Learned estimates of DFT results.

At the ML-r2SCAN level, ordered Hf0.75Zr0.25Ni in Pmm2, no. 25 shows an interband imaginary permittivity ε″ at 2 eV of 20.
At the ML-r2SCAN+rVV10 shifted to the HSE06 gap level, CuH10As4O16 in P-1, no. 2 shows a 589 nm birefringence of 0.08.
At the ML-r2SCAN level, Sc10MnGe2B in P-3m1, no. 164 shows a ρλ product along the least favorable axis of 51 ×10⁻¹⁶ Ω m².
At the ML-r2SCAN level, SrGaSnH in P3m1, no. 156 shows a m* of holes parallel to the (001) plane of 0.18 mₑ.